ML estimates for possibly hypothetical materials (not calculations):

We ran ML-r2SCAN on Sc64MgSi31C32 (#187) and found that its predicted band gap is 0.00 eV.
We ran ML-r2SCAN on an amorphous SiO2/HfO2 gate stack with 75% Sr–25% Yb oxide dipole layer (remark: a learned potential made the glass; this method failed a lab check; the HfO2 is largely crystalline) and found that its ΔV_T is -0.976 V.
We ran ML-r2SCAN with HSE06 band edges on Si on Al's site in AlN (P42/mnm) (remark: further charges may be stable) and found that its (0/1+) charge transition level above the VBM is 5.06 eV.
We ran ML-r2SCAN on the (131) face of Al3Cu2Fe (#65) and found that its surface formation energy is 1.47 J/m2.
When amorphous tantalum silicon yttrium oxynitride (Ta0.41Si0.38Y0.21O1.58N0.347) is calculated with an ML model of a learned potential, the mass density ρ_m is 5.43 g/cc.
We ran ML-r2SCAN+rVV10 on amorphous Hf39Zr29Ti21La11 oxide (remark: a learned potential made the glass) and found that its tensile modulus is 130 GPa.
When amorphous Si89B11 oxynitride with 43% N is calculated with ML-r2SCAN+rVV10 (remark: a learned potential made the glass), the energy of formation ΔE_f is -2.00 eV per atom.
When amorphous hafnium titanium silicon oxynitride (Hf0.73Ti0.24Si0.03O0.8N0.8) is calculated with ML-r2SCAN+rVV10 (remark: a learned potential made the glass), the tensile modulus is 163 GPa.
When the (010) surface of Rb2Te2 (Pbam) is calculated with ML-r2SCAN+rVV10, the valence band maximum below the vacuum level is 2.93 eV.
When the In0.3125Ga0.6875As/GaAs0.625Sb0.375 heterojunction, pseudomorphic on InP(001) is calculated with ML-HSE06 + spin-orbit coupling (remark: this method failed a lab check), the valence band step from GaAs0.625Sb0.375 to In0.3125Ga0.6875As is -0.27 eV.
We ran ML-r2SCAN+rVV10 with HSE06 band edges on Mo(110) on BN(110) (zinc blende structure) and found that its n-SBH is 3.23 eV.
When Co(0001) on Mg-terminated KMgF3(001) (cubic perovskite structure) is calculated with ML-r2SCAN+rVV10 with HSE06 band edges, the n-SBH is 4.77 eV.
When Cs2GeTe4 (#62) (at T = 300 K) is calculated with ML-r2SCAN, the isotopically pure lattice thermal conductivity is 0.35 W m⁻¹ K⁻¹.
When BaNb4O6(001) [P4/mmm] on a NaCl(100) [Fm-3m] substrate is calculated with ML-r2SCAN+rVV10 with HSE06 band edges (remark: this method failed a lab check), the n-SBH is 2.42 eV.
When P incorporated on the Te sublattice in ordered GeTe0.5Se0.5 (#6) (growth conditions giving the lowest defect formation energy) is calculated with ML-r2SCAN+rVV10 with HSE06 band edges (remark: further charges may be stable), the defect formation energy at mid-gap is 0.17 eV.
We ran ML-r2SCAN with HSE06 band edges on Ir incorporated on the O sublattice in C11H11NO5 (#2) (growth conditions giving the lowest defect formation energy) (remark: further charges may be stable) and found that its defect formation energy at mid-gap is 3.84 eV.
We ran ML-r2SCAN+rVV10 on Sb2S7 (P21/c) and found that its CBM effective mass is 0.91 m_e.
When the (010) face of CoBaSbTe3PSe (#61) (from the bulk band edges) is calculated with ML-HSE06, the valence band maximum below the vacuum level is 4.92 eV.
When HgYRbO3 (#11) is calculated with ML-r2SCAN, the predicted band gap is 2.73 eV.
We ran ML-r2SCAN+rVV10 with HSE06 band edges on HfO2(001) [P42/nmc] on ZnIn2Se4(100) [I-4] and found that its valence band step from ZnIn2Se4 to HfO2 is -2.45 eV.
We ran ML-r2SCAN with HSE06's shift on amorphous Si82B18 oxide (remark: a learned potential made the glass; this method failed a lab check) and found that its predicted Tauc gap energy E_T is 8.22 eV.
We ran ML-r2SCAN on ordered AuIn0.5Ga0.5 (#166) and found that its plasma energy ħω_p is 8.40 eV.
When Si2Ge2Ir3 (Fmm2) is calculated with ML-r2SCAN, the average linear thermal expansion coefficient at 300 K is 7.6 ×10⁻⁶ K⁻¹.
We ran ML-r2SCAN on the (111) surface of Ti4CoRh3 (P4/mmm) and found that its electron work function is 3.90 eV.